Estimated by a model fitted to DFT

| compound | method | work of separation W_sep [J m⁻²] |
|---|---|---|
| Fd-3m LaMg2(111) on I4/mmm TiAl3(112) | ML-estimated r2SCAN+rVV10 | 2.1 |